ML-r2SCAN predicts that amorphous C48Te52 at 2.487 g/cm³ (remark: a learned potential made the glass) has a static dielectric constant of 18.5.